1. Ru₅InSi₄ (R3m, No. 160): ML-r2SCAN meta-GGA ε2^inter(0.5 eV) 37.8
2. Pt₂Sb₂Te (P2₁/m, No. 11): ML-r2SCAN+rVV10 ε2^inter(0.5 eV) 67
3. LaPt₂GaZn (P4/nmm, No. 129): ML-r2SCAN meta-GGA ε2^inter(0.5 eV) 84
4. Ca₂Ti₃CuAs₄ (P4̄m2, No. 115): ML-r2SCAN meta-GGA ε2^inter(0.5 eV) 23.1